{"formula": "monoclinic Co2 O8 P2 Zn1", "sg": "P21/c", "xc": "ML-DFT-HSE06", "electronic permittivity": 2.82}
{"formula": "orthorhombic Li5 N1", "sg": "Pmma", "xc": "ML-DFT-r2SCAN", "shear modulus [GPa]": 14.2}
{"formula": "VH2 on c-BN(001)", "xc": "ML-r2SCAN with HSE06 band edges", "remark": "this method failed a lab check", "electron barrier [eV]": 2.61}
{"formula": "ZrGe2(021) deposited on Ru(0001)", "xc": "ML-r2SCAN+rVV10", "remark": "this method failed a lab check", "work of separation [J/m²]": 3.63}
{"formula": "cubic Cd6 O17 Rb2 Si4 Sr2", "sg": "P213", "xc": "ML-r2SCAN+rVV10", "shear modulus [GPa]": 29.4}
{"formula": "trigonal O2 S1 Sc2", "sg": "P-3m1", "case": "temperature: 300", "xc": "ML-r2SCAN+rVV10", "mean lattice thermal conductivity with one isotope of each element at 300 K by the Boltzmann equation in r2SCAN [W/(m K)]": 16.4}
{"formula": "rhombohedral Mo1 N2 Zn1", "sg": "R3m", "xc": "ML-DFT-r2SCAN", "shear modulus [GPa]": 117}
{"formula": "1L Bi2Te3 on an In(101) electrode", "xc": "ML-r2SCAN+rVV10 with HSE06 band edges", "remark": "this method failed a lab check", "electron barrier [eV]": -0.78}
{"formula": "monolayer PdSe2 on Ta2Se", "xc": "ML-r2SCAN+rVV10 with HSE06 band edges", "remark": "this method failed a lab check", "electron barrier [eV]": 0.60}
{"formula": "tetragonal Cu3 Ga3 P8 Se4 Sn5", "sg": "I-4", "case": "carriers: holes", "xc": "ML-HSE06 with spin-orbit coupling where it matters, averaged at 300 K, over all directions", "mean hole mass in HSE06 [mₑ]": 0.48}
{"formula": "BL NbFeSe4", "xc": "ML-r2SCAN+rVV10", "remark": "this method failed a lab check", "work of separation [J/m²]": 0.356}
{"formula": "Cu with Fe in solid solution (750 K)", "xc": "ML-DFT-r2SCAN", "free energy of segregation to grain boundaries [eV]": -0.14}
{"formula": "Hg0.0625Zn0.75Cd0.1875S0.75Te0.25/Al0.75Ga0.25As on GaAs(001)", "xc": "ML-HSE06 with spin–orbit coupling", "remark": "this method failed a lab check", "electron barrier from the first layer into the second [eV]": 0.49}
{"formula": "GaN(000-1)–Ca2In interface", "xc": "ML-DFT-r2SCAN", "interface energy [J/m²]": 0.80}
{"formula": "amorphous As32Sb21S47", "xc": "ML-DFT-HSE06", "remark": "a learned potential made the glass", "estimated gap without tail states [eV]": 2.16}
{"formula": "ScF3", "sg": "Pm-3m", "case": "Cr on Sc's site, in the growth that favours it most", "xc": "ML-r2SCAN with HSE06 band edges", "remark": "further charges may be stable", "formation energy with Fermi level in mid gap [eV]": 0.01}
{"formula": "triclinic Ga7 O18 P3", "sg": "P-1", "xc": "ML-DFT-r2SCAN", "bulk modulus [GPa]": 143}
{"formula": "amorphous Si65Sc29Dy6 oxynitride with 23% N", "xc": "ML-DFT-r2SCAN", "remark": "a learned potential made the glass", "estimated gap with tail states [eV]": 3.38}
{"formula": "hexagonal K2CrF6", "xc": "ML-r2SCAN+U+rVV10 and HSE06", "static dielectric constant": 6.18}
{"formula": "amorphous ZrTaLaON (15.4 at.% Zr, 10.4 at.% Ta, 7.7 at.% La, 62.5 at.% O and 4 at.% N)", "xc": "ML-r2SCAN with HSE06's shift", "remark": "a learned potential made the glass; this method failed a lab check", "estimated Tauc gap [eV]": 4.32}
{"formula": "tetragonal Mn1 O2 Rb3", "sg": "P42/mnm", "xc": "ML-DFT-r2SCAN", "remark": "without LO-TO splitting", "highest zone-center phonon frequency [cm-1]": 618}
{"formula": "junction between La0.5Y0.5Al0.5In0.5O3 and NaSbO3 (substrate: NdGaO3(001))", "xc": "an ML model of a dielectric-dependent hybrid with spin–orbit coupling", "remark": "this method failed a lab check", "hole barrier from the first layer into the second [eV]": 0.72}
{"formula": "tetragonal La2 Ru1 Sn1", "sg": "P4/mmm", "xc": "ML-DFT-r2SCAN", "phonon-limited resistivity at 300 K [μΩ cm]": 53}
{"formula": "monoclinic As3 Be3 Ga18 P17", "sg": "Cm", "case": "nitrogen on the phosphorus site", "xc": "an ML model of the study of a defect (r2SCAN+rVV10, against HSE06's band edges)", "remark": "further charges may be stable", "defect's formation energy in mid-gap, under the growth that favours it [eV]": 1.70}